Surrogate-model predictions

surrogate r²SCAN+rVV10 run on I-42d SiO2(001) on F-43m BAs(100) finished: ideal work of separation (W_sep) = 2.2 J/m²
surrogate r²SCAN+rVV10 run on Ca (001)/TiB (210) (FeB type) (remark: this method has passed no lab check, and failed one on pairs that react) finished: separation work = 2 J/m²